Machine-learning estimates for real and hypothetical materials

- interface of InₓAl₁₋ₓAs (x = 0.3125) with Al₀.₇₅Ga₀.₂₅As₀.₀₆₂₅Sb₀.₉₃₇₅ (substrate: InP(001)): ML-HSE06 + spin-orbit coupling (remark: this method failed a lab check) electron barrier from the first layer into the second 0.15 eV
- interface of GaN with InₓGa₁₋ₓN (x = 0.1875) (substrate: Al₀.₁₈₇₅Ga₀.₈₁₂₅N(0001)): ML-HSE06 + spin-orbit coupling (remark: this method failed a lab check) electron barrier from the first layer into the second -0.54 eV
- interface of InAs with Zn₀.₃₁₂₅Mg₀.₆₈₇₅S₀.₆₂₅Se₀.₃₇₅ (substrate: InAs(001)): ML-HSE06 + spin-orbit coupling (remark: this method failed a lab check) electron barrier from the first layer into the second 1.16 eV
- interface of InₓAl₁₋ₓAs (x = 0.625) with AlₓGa₁₋ₓSb (x = 0.75) (substrate: InP(001)): ML-HSE06 + spin-orbit coupling (remark: this method failed a lab check) electron barrier from the first layer into the second 0.55 eV
- interface of AlₓGa₁₋ₓSb (x = 0.125) with InₓAl₁₋ₓAs (x = 0.375) (substrate: GaSb(001)): ML-HSE06 + spin-orbit coupling (remark: this method failed a lab check) electron barrier from the first layer into the second -0.24 eV
- interface of Sn with HgSe (substrate: Ge(001)): ML-HSE06 + spin-orbit coupling (remark: this method failed a lab check) electron barrier from the first layer into the second -1.12 eV
- interface of Zn₀.₈₁₂₅Mg₀.₁₈₇₅S₀.₃₁₂₅Se₀.₆₈₇₅ with HgₓZn₁₋ₓS (x = 0.375) (substrate: Si₀.₂₅Ge₀.₇₅(001)): ML-HSE06 + spin-orbit coupling (remark: this method failed a lab check) electron barrier from the first layer into the second -0.86 eV
- interface of GaAs₁₋ₓSbₓ (x = 0.9375) with In₀.₄₃₇₅Ga₀.₅₆₂₅As₀.₂₅Sb₀.₇₅ (substrate: GaSb(001)): ML-HSE06 + spin-orbit coupling (remark: this method failed a lab check) electron barrier from the first layer into the second -0.26 eV
- interface of AlₓGa₁₋ₓSb (x = 0.8125) with InₓGa₁₋ₓP (x = 0.875) (substrate: GaSb(110)): ML-HSE06 + spin-orbit coupling (remark: this method failed a lab check) electron barrier from the first layer into the second -1.14 eV
- interface of ZnS₁₋ₓSeₓ (x = 0.875) with Ge (substrate: GaAs(110)): ML-HSE06 + spin-orbit coupling (remark: this method failed a lab check) electron barrier from the first layer into the second -0.04 eV
- In0.375Al0.625P/GaP0.875Sb0.125 on InP(001): ML-HSE06 + spin-orbit coupling (remark: this method failed a lab check) electron barrier from the first layer into the second -0.13 eV
- interface of In₀.₆₂₅Ga₀.₃₇₅As₀.₅₆₂₅P₀.₄₃₇₅ with InₓAl₁₋ₓAs (x = 0.25) (substrate: GaAs(001)): ML-HSE06 + spin-orbit coupling (remark: this method failed a lab check) electron barrier from the first layer into the second 0.46 eV
- interface of InₓGa₁₋ₓAs (x = 0.1875) with Al₀.₃₇₅Ga₀.₆₂₅As₀.₅₆₂₅Sb₀.₄₃₇₅ (substrate: GaAs₀.₆₁P₀.₃₉(001)): ML-HSE06 + spin-orbit coupling (remark: this method failed a lab check) electron barrier from the first layer into the second 0.31 eV
- interface of InₓGa₁₋ₓAs (x = 0.375) with InAs₁₋ₓPₓ (x = 0.4375) (substrate: InAs₀.₃₁₂₅P₀.₆₈₇₅(001)): ML-HSE06 + spin-orbit coupling (remark: this method failed a lab check) electron barrier from the first layer into the second 0.07 eV
- interface of In₀.₆₈₇₅Ga₀.₃₁₂₅As₀.₅₆₂₅P₀.₄₃₇₅ with HgₓZn₁₋ₓSe (x = 0.5) (substrate: InP(001)): ML-HSE06 + spin-orbit coupling (remark: this method failed a lab check) electron barrier from the first layer into the second -0.38 eV
- interface of ZnTe with AlₓGa₁₋ₓAs (x = 0.25) (substrate: GaAs(110)): ML-HSE06 + spin-orbit coupling (remark: this method failed a lab check) electron barrier from the first layer into the second -0.30 eV
- interface of InₓGa₁₋ₓP (x = 0.3125) with InₓAl₁₋ₓP (x = 0.3125) (substrate: GaAs(001)): ML-HSE06 + spin-orbit coupling (remark: this method failed a lab check) electron barrier from the first layer into the second -0.25 eV
- Si0.0625Ge0.875Sn0.0625/In0.1875Al0.625Ga0.1875P on Si(001): ML-HSE06 + spin-orbit coupling (remark: this method failed a lab check) electron barrier from the first layer into the second -0.14 eV
- In0.3125Al0.6875As0.3125Sb0.6875/AlSb on InAs(001): ML-HSE06 + spin-orbit coupling (remark: this method failed a lab check) electron barrier from the first layer into the second 0.10 eV
- interface of In₀.₃₇₅Ga₀.₆₂₅P₀.₅Sb₀.₅ with InₓGa₁₋ₓAs (x = 0.625) (substrate: GaSb(001)): ML-HSE06 + spin-orbit coupling (remark: this method failed a lab check) electron barrier from the first layer into the second -0.56 eV
- Al0.25Ga0.75N/Mg0.1875Zn0.8125O on GaN(10−10): ML-HSE06 + spin-orbit coupling (remark: this method failed a lab check) electron barrier from the first layer into the second -0.38 eV
- Hg0.625Zn0.375Te/Hg0.6875Cd0.125Mg0.1875Te on CdTe(001): ML-HSE06 + spin-orbit coupling (remark: this method failed a lab check) electron barrier from the first layer into the second -0.02 eV
- interface of InₓGa₁₋ₓAs (x = 0.875) with InₓAl₁₋ₓAs (x = 0.75) (substrate: In₀.₂₈Al₀.₇₂As(001)): ML-HSE06 + spin-orbit coupling (remark: this method failed a lab check) electron barrier from the first layer into the second 0.35 eV
- interface of InₓGa₁₋ₓAs (x = 0.125) with InP₁₋ₓSbₓ (x = 0.1875) (substrate: GaSb(001)): ML-HSE06 + spin-orbit coupling (remark: this method failed a lab check) electron barrier from the first layer into the second 0.26 eV